Estimated by a model fitted to DFT

zinc-blende InP, S on P's site next to Ti on In's site | surrogate HSE06 (remark: shallow levels aren't counted) | transition level above valence band (+2/+1): 0.4 eV
BN (P63/mmc), Cl hopping via vacancies, hexagonal, on N's site, paired with a vacancy of N, charge -1 | ML-predicted r2SCAN | activation energy for migration: 5.69 eV
beta-Si3N4, interstitial Li next to interstitial Li | ML-predicted HSE06 | binding energy, neutral complex from neutral partners: 2.66 eV
monoclinic HfO2, Ta in place of one Hf atom paired with W in place of one Hf atom | surrogate HSE06 (remark: shallow levels aren't counted) | thermodynamic 0/-1 level above the valence band: 4.85 eV
α-quartz SiO2, one Nb atom in place of a host Si atom directly beside Na at an interstitial site | surrogate HSE06 (remark: shallow levels aren't counted) | thermodynamic +1/0 level above the valence band: 4.73 eV
bixbyite In2O3, Be_In-Be_In pair | ML-estimated HSE06 | fixed-charge binding energy for Be_In(-1) + Be_In(0) → Be_In–Be_In(-1): 0.4 eV
m-ZrO2, Be replacing a Zr atom next to N at an O site | ML-predicted HSE06 (remark: shallow levels aren't counted) | thermodynamic charge transition level (+1/0) from the valence band: 2.62 eV
In0.5Ga0.5As, with In and Ga in alternate (001) planes (the real alloy is mostly random), nearest-neighbour pair of the Cl_As substitutional defect and Cd on the In sublattice | ML-HSE06 | binding energy at E_F = the conduction band's bottom: 0.83 eV
Al2O3, He atom at an interstitial site in the +2 charge state, corundum | ML-predicted r2SCAN | migration barrier: 2.93 eV
litharge-type SnO, In_Sn-Ta_Sn pair | ML-predicted HSE06 | binding energy of the pair in charge state 0: 0.26 eV
β-Ga2O3, first-neighbour pair formed by the O monovacancy and the Ni-on-Ga substitution | ML-HSE06 | energy gain upon Ni_Ga(-1) + v_O(0) → Ni_Ga–v_O(-1): 0.45 eV
wurtzite GaN, Li_Ga-Sr_Ga complex | ML-predicted HSE06 | complex binding energy with E_F at the conduction band's bottom: -0.73 eV
rutile GeO2, substitutional Fe on the Ge sublattice next to substitutional Li on the Ge sublattice | surrogate HSE06 (remark: shallow levels aren't counted) | -3/-4 transition level relative to the CBM (downward): 0.76 eV
InGaZnO4 (P2/m), Sr on Zn's site next to interstitial O, an ordered alloy | surrogate HSE06 (remark: shallow levels aren't counted) | location of ε(0/-2) above the valence band edge: 2.52 eV
Hf0.5Zr0.5O2 in hafnia's polar orthorhombic form, with Hf and Zr in alternate (001) planes, substitutional Al on the Hf site directly beside substitutional W on the Hf site | ML-HSE06 | binding energy (attraction positive) for Al_Hf(-1) + W_Hf(-4) → Al_Hf–W_Hf(-5): -0.2 eV
ZnO (P63mc), migration of interstitial Cr, wurtzite, charge +2 | estimated r2SCAN | kinetic barrier to long-range diffusion: 0.83 eV
SiC (F-43m), 0 state of the interstitial W atom, 3C | ML-r2SCAN | energy barrier for diffusion (excluding formation): 2.11 eV
C (Fd-3m), B substituting for C and a single Ni interstitial on neighbouring sites | ML-predicted HSE06 | binding energy with pair and constituents neutral: 3.84 eV
silicon, Te substituting for Si next to an extra, interstitial Na atom | ML-predicted HSE06 (remark: shallow levels aren't counted) | +2/+1 thermodynamic level (from VBM): 0.36 eV
WS2 (P63/mmc), Ga migration by the interstitial mechanism, bulk 2H, charge +1 | ML-predicted r2SCAN | migration barrier: 1.32 eV
wurtzite AlN (P63mc), nearest-neighbor pair of magnesium at an aluminum site and silver at an aluminum site | ML-predicted HSE06 | equilibrium binding energy at the conduction band's bottom: -1.01 eV
BAs, La(i) carrying total charge +3, zinc-blende | estimated HSE06 | migration barrier: 2.38 eV
bromellite (BeO), I_O-Ta_Be pair | estimated HSE06 | energy released by the reaction I_O(+1) + Ta_Be(+2) → I_O–Ta_Be(+3): -0.88 eV
rock-salt MgO, substitutional Nb on the Mg sublattice next to interstitial Ni | ML-predicted HSE06 (remark: shallow levels aren't counted) | depth of the +2/+1 level below the CBM: 2.93 eV